Approximate values: calculated results with some random noise added.

With the approximate HSE06 + SOC functional, the hole barrier from the first layer into the second for AlN/Al0.75In0.25N, (0001) orientation, at the in-plane lattice constant of GaN (remark: this method failed a lab check: barrier for holes) works out to -0.2 eV.
Applied to β-In0.25Ga1.75O3/β-AlIn0.5Ga0.5O3 on β-In0.25Ga1.75O3(001) (remark: this method failed a lab check: barrier for holes), approximate dielectric-dependent hybrid + SOC gives the hole barrier from the first layer into the second as 0.4 eV.
The approximate HSE06 + SOC functional places the hole barrier from the first layer into the second for In0.25Ga0.75As0.4375P0.5625/Ga0.75Al0.25As, (110) orientation, at the in-plane lattice constant of GaAs at about -0.2 eV.
Here the hole barrier from the first layer into the second for MgS/Al0.5In0.5P, (110) orientation, at the in-plane lattice constant of Ge is given by approximate HSE06 + SOC as about -1.8 eV.
